# Machine-learning estimates for known or invented materials (not simulated directly)

We ran ML-RPBE on the (001) surface of NbCu2Zn [P4/mmm] and found that its ΔE_H (RPBE) is -0.2 eV.

We ran ML-G0W0 with spin-orbit coupling on AlSiTe [R-3m] and found that its predicted band gap is 1.8 eV.

When the junction between Ga0.5In0.5As and AlSb0.3125As0.6875 on a (110) Ge substrate is calculated with ML-HSE06+SOC (remark: this method failed a lab check), the valence band offset of the first layer with respect to the second layer is 0.2 eV.

When the junction between In0.125Ga0.875As0.1875Sb0.8125 and Al0.5625Ga0.4375P0.1875Sb0.8125 on a (110) InP substrate is calculated with ML-HSE06+SOC (remark: this method failed a lab check), the conduction band offset of the second layer with respect to the first layer is 0.2 eV.

We ran ML-HSE06 hybrid DFT on C2H14Cl2CuBr10O14 [P-1] and found that its predicted band gap is 3.4 eV.

We ran ML-r2SCAN meta-GGA on the Zr2Ga/InAs(001) metal-semiconductor junction and found that its specific interfacial energy is -0.4 J/m2.

We ran ML-r2SCAN+rVV10 on Sr5PbSe6 [C2/m] (remark: without LO-TO splitting) and found that its highest-frequency Γ mode without LO–TO splitting is 168 cm-1.

We ran ML-r2SCAN+rVV10 and HSE06 on C4H12N6O4S2 [C2/c] and found that its static dielectric constant ε0 is 4.7.

When Li on the Mg site (LiMg) in kieserite (MgSO4·H2O) (at the defect's most favorable μ limit) is calculated with ML-r2SCAN with HSE06 band edges (remark: further charges may be stable), the defect formation enthalpy with the Fermi energy at midgap is -0.8 eV.

When La on Y's site in Y2O3 [Pnma] is calculated with ML-r2SCAN with HSE06 band edges (remark: further charges may be stable), the (0/-) acceptor level above the valence band is 4.5 eV.

When K3LuAs2 [Ibam] is calculated with ML-r2SCAN+rVV10, the conduction-band effective mass is 0.3 m_e.

We ran ML-r2SCAN meta-GGA on a neutral N vacancy in CAl3N4 [Pm] (N-rich) and found that its defect formation energy is 3.2 eV.

We ran ML-DD-r2SCANH with spin-orbit coupling on La2O2(TiO3) [C2/c] and found that its predicted band gap is 6.3 eV.

We ran ML-r2SCAN+rVV10 on CaPt3B [P-6m2] and found that its elastic shear modulus is 58 GPa.

We ran ML-r2SCAN+rVV10 with HSE06 band edges on Sn on the Sb site (SnSb) in SbOF [Pnma] (at the defect's most favorable μ limit) (remark: further charges may be stable) and found that its defect formation enthalpy with the Fermi energy at midgap is 0.8 eV.

We ran ML-r2SCAN meta-GGA on SrTi2O5(10-3) [C2] and found that its γ_surf is 1.0 J/m2.